Surrogate-model predictions

We ran ML-r²SCAN+rVV10 on a film of LaH₂ (110) [Fm3̄m] on ThNi₂ (101̄0) [P6/mmm] and found that its work of separation is 2.87 J/m². When Co (0001) on MnP-type PtSi (210) is calculated with ML-r²SCAN+rVV10 (remark: this method has passed no lab check, and failed one on pairs that react), the work of separation is 2.89 J/m². We ran ML-r²SCAN+rVV10 on a film of TaGe₂ (0001) [P6₂22] on Cd (0001) [P6₃/mmc] and found that its work of separation is 1.66 J/m². When a film of KAuO₂ (010) [Pmmm] on CaNb₂O₄ (100) [Pbcm] is calculated with ML-r²SCAN+rVV10, the work of separation is 1.81 J/m². When a film of PrMg (100) [Pm3̄m] on FeNi (100) [P4/mmm] is calculated with ML-r²SCAN+rVV10, the work of separation is 3.21 J/m². We ran ML-r²SCAN+rVV10 on a film of TaIr₃ (111) [Pm3̄m] on InSe (0001) [P6₃/mmc] (remark: this method failed a lab check: work of separation) and found that its work of separation is 1.04 J/m². When R-3m Sb2Te3(0001) on Fm-3m Ar(111) is calculated with ML-r²SCAN+rVV10, the work of separation is 0.14 J/m². When a film of ScAl₃ (111) [Pm3̄m] on Ta₂O₅ (100) [C2/c] is calculated with ML-r²SCAN+rVV10 (remark: this method failed a lab check: work of separation), the work of separation is 1.43 J/m². We ran ML-r²SCAN+rVV10 on a film of YCo₅ (101̄0) [P6/mmm] on Ni₂B (101) [I4/mcm] and found that its work of separation is 4 J/m². We ran ML-r²SCAN+rVV10 on a film of Mo₂B (001) [I4/mcm] on Cu₂WS₄ (001) [I4̄2m] (remark: this method failed a lab check: work of separation) and found that its work of separation is 2.31 J/m². We ran ML-r²SCAN+rVV10 on Cmcm ZrSi2(021) on R-3m Ge4As2Te7(0001) (remark: this method failed a lab check: work of separation) and found that its work of separation is 0.71 J/m². When a film of MgAl₂C₂ (0001) [P3̄m1] on SrS (100) [Fm3̄m] is calculated with ML-r²SCAN+rVV10, the work of separation is 0.63 J/m². We ran ML-r²SCAN+rVV10 on a film of Ni₃Sn₄ (100) [C2/m] on YIr₂ (100) [Fd3̄m] and found that its work of separation is 3.82 J/m². We ran ML-r²SCAN+rVV10 on a film of Tl (101̄0) [P6₃/mmc] on Hf (101̄0) [P6₃/mmc] and found that its work of separation is 2.14 J/m². We ran ML-r²SCAN+rVV10 on a film of BaH₂ (001) [Pnma] on Rb₂P₃ (111) [Fmmm] and found that its work of separation is 0.51 J/m². When I41md NbP(101) on R-3m YOF(01-12) is calculated with ML-r²SCAN+rVV10 (remark: this method failed a lab check: work of separation), the work of separation is 0.92 J/m². When Zn (0001) on scheelite-type HfGeO₄ (001) is calculated with ML-r²SCAN+rVV10 (remark: this method failed a lab check: a work of adhesion's change between two substrates), the work of separation is 0.38 J/m². We ran ML-r²SCAN+rVV10 on a film of Tm (101̄1) [P6₃/mmc] on TaNi₃ (010) [Pmmn] and found that its work of separation is 4.33 J/m². When a film of Ag₃Sn (100) [Pmmn] on Ar (100) [Fm3̄m] is calculated with ML-r²SCAN+rVV10 (remark: this method failed a lab check: work of separation), the work of separation is 0.15 J/m². When P63/mmc Ru(0001) on R-3m RbLuS2(0001) is calculated with ML-r²SCAN+rVV10 (remark: this method failed a lab check: work of separation), the work of separation is 0.43 J/m². We ran ML-r²SCAN+rVV10 on a film of Th (100) [Fm3̄m] on HfO₂ (111) [Fm3̄m] (remark: this method failed a lab check: work of separation) and found that its work of separation is 1.23 J/m². When a film of SrPd₅ (101̄0) [P6/mmm] on PdTe (101̄0) [P6₃/mmc] is calculated with ML-r²SCAN+rVV10, the work of separation is 2.22 J/m². We ran ML-r²SCAN+rVV10 on P63mc MgTe(10-10) on P63/mmc InGaO3(0001) and found that its work of separation is 0.7 J/m². When a film of Cd₂GeAs₄ (001) [Pnma] on Sr₃SiO (010) [Pnma] is calculated with ML-r²SCAN+rVV10, the work of separation is 1.12 J/m².